Estimated by a model fitted to DFT

Compound & Theory & Remark & Work of separation [J/m²] \\
\hline
tetragonal WB(112)/cubic VTc(110) & ML-estimated r2SCAN+rVV10 & - & 5.65 \\
orthorhombic Nb$_{2}$B$_{3}$(010)/orthorhombic ZnGeN$_{2}$(100) & ML-estimated r2SCAN+rVV10 & this method failed a lab check: work of separation & 3.07 \\
hexagonal Tm(10$\bar{1}$0)/orthorhombic NaMgF$_{3}$(101) & ML-estimated r2SCAN+rVV10 & this method failed a lab check: work of separation & 0.96 \\
orthorhombic GeAsSe(001)/tetragonal NiSi$_{3}$P$_{4}$(100) & ML-estimated r2SCAN+rVV10 & - & 0.24 \\
C2/m Sc2Si2O7(110) on P6322 BaAl2O4(0001) & ML-estimated r2SCAN+rVV10 & - & 1.52 \\
Pnma Ba3GeO(010) on P63mc GaN(11-20) & ML-estimated r2SCAN+rVV10 & - & 1.11 \\
Fm-3m Au(110) on Fm-3m Al(100) & ML-estimated r2SCAN+rVV10 & - & 2.76 \\
Ru(0001)–MoB(110) (α-MoB type) interface & ML-estimated r2SCAN+rVV10 & this method has passed no lab check, and failed one on pairs that react & 4.7 \\
orthorhombic CaAg(010)/tetragonal Ba$_{2}$ZnN$_{2}$(101) & ML-estimated r2SCAN+rVV10 & this method failed a lab check: work of separation & 0.99 \\
tetragonal Ga$_{2}$AsP(100) [zincblende (110)]/tetragonal LaCuOS(001) & ML-estimated r2SCAN+rVV10 & - & 1.01 \\
cubic V(110)/orthorhombic Co$_{2}$Si(001) & ML-estimated r2SCAN+rVV10 & - & 5.35 \\
orthorhombic Pd$_{3}$B(001)/orthorhombic BiVO$_{4}$(010) & ML-estimated r2SCAN+rVV10 & this method failed a lab check: work of separation & 1.07 \\
rhombohedral Bi$_{2}$Te$_{3}$(0001)/cubic BeTe(111)A & ML-estimated r2SCAN+rVV10 & - & 0.66 \\
hexagonal Nb$_{2}$GaC(10$\bar{1}$0)/cubic Yb(110) & ML-estimated r2SCAN+rVV10 & - & 1.77 \\
cubic Cs(111)/hexagonal BaAgSb(0001) & ML-estimated r2SCAN+rVV10 & this method failed a lab check: work of separation & 0.52 \\
cubic LaZn(111)/cubic HoHg(110) & ML-estimated r2SCAN+rVV10 & - & 1.99 \\